Estimates for ideal, clean interfaces

I-42m Ag2BaGeS4(001) on I4/mmm Ba2ZrS4(001) by surrogate r2SCAN+rVV10 => work of separation 0.6 J/m²